Surrogate-model predictions

OsAl2(001) [I4/mmm] on a Bi2GeTe4(0001) [R-3m] substrate / estimated r2SCAN+rVV10 / work of separation per unit area: 0.89 J m-2
K(110)/baryte-type BaSO4(100) / estimated r2SCAN+rVV10 (remark: this method failed a lab check: a work of adhesion's change between two substrates) / interface separation energy: 0.79 J m-2
Fm-3m Cu(111) on P4/mbm Nb3Si2(100) / estimated r2SCAN+rVV10 / work of separation per unit area: 3.29 J m-2
Ru(0001) [P6_3/mmc] on a NbIr(101) [P4/mmm] substrate / estimated r2SCAN+rVV10 / work of separation per unit area: 5.08 J m-2
Pm-3m LaSn3(110) on Pnnm PtGe2(110) / estimated r2SCAN+rVV10 / work of separation per unit area: 1.42 J m-2
F-43m GaN(100) on P4mm PbTiO3(100) / estimated r2SCAN+rVV10 / work of separation per unit area: 1.95 J m-2
Pnma IrGe(001) on Ibam Na3AgO2(001) / estimated r2SCAN+rVV10 (remark: this method failed a lab check: work of separation) / work of separation per unit area: 0.97 J m-2
Pm-3m NbO(100) on P-62m CaAgP(10-10) / estimated r2SCAN+rVV10 (remark: this method failed a lab check: work of separation) / work of separation per unit area: 2.71 J m-2
P63/mmc NbSe2(0001) on P6/mmm YCu5(10-10) / estimated r2SCAN+rVV10 / work of separation per unit area: 2.18 J m-2
TiTe2(0001) [P-3m1] on a CuPN2(110) [I-42d] substrate / estimated r2SCAN+rVV10 (remark: this method failed a lab check: work of separation) / work of separation per unit area: 0.49 J m-2
Pnma CoB(110) on I4/mmm NbPd3(101) / estimated r2SCAN+rVV10 / work of separation per unit area: 5.11 J m-2
LaMg(100) [Pm-3m] on a BaZnF4(010) [Cmc2_1] substrate / estimated r2SCAN+rVV10 (remark: this method failed a lab check: work of separation) / work of separation per unit area: 0.61 J m-2
Pd(111) [Fm-3m] on a LaPb3(100) [Pm-3m] substrate / estimated r2SCAN+rVV10 / work of separation per unit area: 3.22 J m-2
NdMg2(111) [Fd-3m] on a PdCoO2(0001) [R-3m] substrate / estimated r2SCAN+rVV10 / work of separation per unit area: 4.99 J m-2
Ta(110) [Im-3m] on a LiCoO2(0001) [R-3m] substrate / estimated r2SCAN+rVV10 (remark: this method failed a lab check: work of separation) / work of separation per unit area: 0.79 J m-2
HfRu(110) [Pm-3m] on an Ag3Sn(021) [Pmmn] substrate / estimated r2SCAN+rVV10 / work of separation per unit area: 2.78 J m-2
TaRu(101) [P4/mmm] on a Zr5Te4(110) [I4/m] substrate / estimated r2SCAN+rVV10 / work of separation per unit area: 2.03 J m-2
Ir2P(110) [Fm-3m] on an YGe(010) [Cmcm] substrate / estimated r2SCAN+rVV10 / work of separation per unit area: 3.37 J m-2
ZrB12(110) [Fm-3m] on a LiZn(110) [Fd-3m] substrate / estimated r2SCAN+rVV10 / work of separation per unit area: 2.95 J m-2
Cr2AlC(0001) [P6_3/mmc] on a Pt2Te3(0001) [R-3m] substrate / estimated r2SCAN+rVV10 / work of separation per unit area: 2.32 J m-2
Ba(110)/wurtzite-type AlN(11−20) / estimated r2SCAN+rVV10 (remark: this method failed its lab check) / interface separation energy: 1.19 J m-2
BaNb4O6(100) [P4/mmm] on a SrNbO3(010) [Pnma] substrate / estimated r2SCAN+rVV10 / work of separation per unit area: 3.73 J m-2
Rh(110) [Fm-3m] on an AlF3(01-12) [R-3c] substrate / estimated r2SCAN+rVV10 (remark: this method failed a lab check: work of separation) / work of separation per unit area: 0.44 J m-2
Ru(0001)/V-terminated 211 MAX-type V2AlC(0001) / estimated r2SCAN+rVV10 (remark: this method has passed no lab check, and failed one on pairs that react) / interface separation energy: 6 J m-2